# ML estimates

formula; space group; theory; remark; result
non-crystalline Si25Te43Se32; -; ML-r2SCAN+rVV10; a learned potential made the glass; density 4.19 g/cm³
BL SnSe; -; ML-r2SCAN+rVV10; this method failed a lab check; work of separation 0.494 J/m²
orthorhombic CaZn2O3; Cmc2_1, orthorhombic; ML-r2SCAN meta-GGA; -; energy of formation -2.14 eV per atom
cubic LaCd(111) on a tetragonal AlGaAs2(100) [zincblende (110)] substrate; -; ML-r2SCAN+rVV10 with HSE06 band edges; this method failed a lab check; electron barrier 0.86 eV